cubic CsCl(110) on a PNbO4(110) [C2/c] substrate by ML-r2SCAN+rVV10 -> interfacial dipole energy -1.42 eV
I4/mmm MoSi2(001) on Fm-3m PbS(110) by ML-r2SCAN+rVV10 -> interfacial dipole energy 0.73 eV
cubic ZrRu(110) on a tetragonal Ag4SiO4(111) substrate by ML-r2SCAN+rVV10 -> interfacial dipole energy -0.46 eV
I4/mmm TiGa3(112) on P21/c TaON(100) by ML-r2SCAN+rVV10 -> interfacial dipole energy -0.99 eV
orthorhombic Pd3Te2(110) on a trigonal Ge2Sb2Te5(0001) substrate by ML-r2SCAN+rVV10 -> interfacial dipole energy 0.39 eV
P63/mmc Hf(0001) on Pnma BaCl2(001) by ML-r2SCAN+rVV10 -> interfacial dipole energy 2.34 eV
hexagonal Ti(0001) on a tetragonal ZnGeP2(110) substrate by ML-r2SCAN+rVV10 -> interfacial dipole energy 0.03 eV
rhombohedral ZnTiO3(0001) on a trigonal ZrS2(0001) substrate by ML-r2SCAN+rVV10 -> interfacial dipole energy 0.50 eV